Formula & Symmetry & Theory & Vibrational free energy (600 K) [meV/atom] \\
\hline
Eu$_{2}$ZnSbP & No. 11 & ML-r2SCAN+rVV10 & -207 \\
MgBeSe$_{2}$ & No. 156 & ML-r2SCAN+rVV10 & -109 \\
Al3InGa2Ag6Se3S9 & P-1 & ML-DFT (r2SCAN) & -164 \\
YSc$_{22}$In$_{7}$S$_{3}$O$_{42}$ & No. 146 & ML-DFT (r2SCAN) & -43 \\
Cd4TeSe3 & P21/m & ML-r2SCAN+rVV10 & -230 \\
NbBeRu & P63/mmc & ML-DFT (r2SCAN) & -87 \\
BiCoIrO$_{6}$ & No. 163 & ML-DFT (r2SCAN) & -54 \\
Mg$_{2}$Ni$_{3}$O$_{8}$ & No. 186 & ML-r2SCAN+U & 4 \\
Mg3Al5Zn3CuSe14 & P1 & ML-r2SCAN+rVV10 & -149 \\
Ca2ZnN2 & P21/c & ML-DFT (r2SCAN) & -77 \\
BeCd$_{7}$Te$_{8}$ & No. 216 & ML-r2SCAN+rVV10 & -229 \\
Ba$_{3}$Ca$_{2}$Sn$_{2}$O$_{8}$F$_{4}$ & No. 14 & ML-DFT (r2SCAN) & -98 \\
RbGdS2 & R-3m & ML-r2SCAN+rVV10 & -173 \\
In$_{2}$CuP$_{2}$O & No. 49 & ML-DFT (r2SCAN) & -134 \\
KIn$_{2}$F$_{7}$ & No. 71 & ML-DFT (r2SCAN) & -115 \\
ZrAu$_{4}$Mg & No. 216 & ML-DFT (r2SCAN) & -228 \\